Machine-learning estimates, not calculations

ML-HSE06 hybrid DFT run on monoclinic HfO2 in P21/c, B on Hf's site next to C on O's site finished: binding energy (positive if they attract) (B_Hf(-1) + C_O(+4) → B_Hf–C_O(+3)) = 4.36 eV
ML-HSE06 hybrid DFT run on 3C-silicon carbide in F-43m, Pd dopant on a C site neighboring a missing Si atom finished: binding energy (positive if they attract) (Fermi level at mid-gap) = 5.23 eV
surrogate HSE06 hybrid DFT run on theta-alumina, interstitial N atom neighboring an interstitial vanadium atom (remark: shallow levels aren't counted) finished: transition level above valence band (+2/+1) = 1.54 eV
ML-estimated HSE06 hybrid DFT run on hexagonal boron nitride, interstitial Fe atom neighboring an interstitial Mn atom (remark: shallow levels aren't counted) finished: transition level above valence band (+2/+1) = 1.93 eV